Surrogate-model predictions

Within ML-predicted DFT-HSE06, interstitial potassium adjacent to carbon at the oxygen position in baddeleyite-type HfO2 is found to have an E_b (positive if bound) for neutral defects of 3.31 eV.

Rhenium at the hafnium position adjacent to molybdenum at the silicon position in hafnon (HfSiO4) was studied in ML-estimated DFT-HSE06, where its E_b (positive if bound) for (Mo_Si-Re_Hf)•• from Mo_Si• + Re_Hf• equals 0.06 eV.

Interstitial potassium adjacent to arsenic at the silicon position in 4H-SiC was studied in surrogate DFT-HSE06, where its E_b (positive if bound) for E_F at the VBM equals -0.44 eV.

B on Mg's site next to interstitial Cu in MgO in Fm-3m was studied in surrogate DFT-HSE06, where its E_b (positive if bound) for (B_Mg-Cu_i)•••• from B_Mg• + Cu_i••• equals 0.3 eV.

Within ML-DFT-HSE06, interstitial lithium adjacent to phosphorus at the oxygen position in monoclinic Ga2O3 is found to have an E_b (positive if bound) for (P_O-Li_i)× from P_O′ + Li_i• of 0.56 eV.

Sodium at the aluminum position adjacent to magnesium at the aluminum position in θ-Al2O3 was studied in ML-predicted DFT-HSE06, where its E_b (positive if bound) for (Mg_Al-Na_Al)′′′ from Mg_Al′ + Na_Al′′ equals -1.03 eV.

Yttrium at the silicon position adjacent to magnesium at the silicon position in β-Si3N4 was studied in ML-DFT-HSE06, where its E_b (positive if bound) for (Mg_Si-Y_Si)′ from Mg_Si′ + Y_Si× equals 0.64 eV.

Within surrogate DFT-HSE06, molybdenum at the aluminum position adjacent to boron at the lanthanum position in rhombohedral LaAlO3 is found to have an E_b (positive if bound) for (B_La-Mo_Al)′ from B_La′ + Mo_Al× of 1.28 eV.

Within estimated DFT-HSE06, a vacant oxygen site adjacent to tantalum at the zinc position in ZnO is found to have an E_b (positive if bound) for (Ta_Zn-Vac_O)••••• from Ta_Zn••• + Vac_O•• of -2.39 eV.

Magnesium at the gallium position adjacent to silver at the gallium position in GaAs was studied in ML-predicted DFT-HSE06, where its E_b (positive if bound) for (Ag_Ga-Mg_Ga)′ from Ag_Ga× + Mg_Ga′ equals 0.08 eV.

Within estimated DFT-HSE06, interstitial nickel adjacent to platinum at a substitutional site in Si is found to have an E_b (positive if bound) for (Pt_Si-Ni_i)× from Pt_Si× + Ni_i× of 0.53 eV.

Within ML-DFT-HSE06, interstitial Cr next to interstitial H in monoclinic ZrO2 in P21/c is found to have an E_b (positive if bound) for (Cr_i-H_i)••• from Cr_i•• + H_i• of -0.14 eV.